Surrogate-model predictions

compound  method  remark  separation work [J m⁻²]
film of rhombohedral Sb (0001) on cubic GaSb (110)  estimated r2SCAN+rVV10  this method failed a lab check: work of separation  0.23